Estimated by a model fitted to DFT

m-HfO2, Li substituting for Hf next to Mg substituting for Hf (Li_Hf–Mg_Hf) by ML-estimated HSE06 (remark: shallow levels aren't counted) → transition level below conduction band (-1/-3) 3.97 eV
hexagonal La2O3 (P-3m1, #164), C substituting for O next to Sn substituting for La (C_O–Sn_La) by estimated HSE06 → binding energy (positive if they attract) (between neutral defects) 2.76 eV
cubic Sc2O3 (Ia-3, #206), Y substituting for Sc next to Y substituting for Sc (Y_Sc–Y_Sc) by surrogate HSE06 (remark: shallow levels aren't counted) → transition level above valence band (0/-2) 5.59 eV
BN (F-43m), Ca migration by the interstitial mechanism, zinc-blende, charge +2 by ML-predicted HSE06 → migration barrier 1.8 eV
TiO2 (P42/mnm, #136), interstitial As (As_i) diffusion, rutile, +1 charge state by ML-r2SCAN → migration barrier 0.73 eV
ZnSe, Ga substituting for Zn next to N substituting for Se (Ga_Zn–N_Se) by estimated HSE06 → binding energy (positive if they attract) (Ga_Zn(+1) + N_Se(-1) → Ga_Zn–N_Se(0)) 0.79 eV
rutile GeO2, Al substituting for Ge next to S substituting for O (Al_Ge–S_O) by ML-HSE06 (remark: shallow levels aren't counted) → transition level above valence band (+1/0) 1.26 eV
In2O3 (Ia-3, #206), migration of the N_O–V_O pair, bixbyite, -1 charge state by ML-estimated r2SCAN → migration barrier 2.36 eV
wurtzite AlN (P63mc), Sn on Al's site next to Y on Al's site by ML-HSE06 → binding energy (positive if they attract) (between neutral defects) 0.18 eV
WS2 (P63/mmc, #194), interstitial Sb (Sb_i) diffusion, bulk 2H, neutral by estimated HSE06 → migration barrier 0.98 eV
GaAs, C substituting for Ga next to Ti substituting for Ga (C_Ga–Ti_Ga) by ML-estimated HSE06 (remark: shallow levels aren't counted) → transition level above valence band (+1/0) 1.06 eV
Si2N2O (Cmc21), F on O's site next to I on O's site by ML-HSE06 → binding energy (positive if they attract) (F_O(-1) + I_O(-1) → F_O–I_O(-2)) 0.27 eV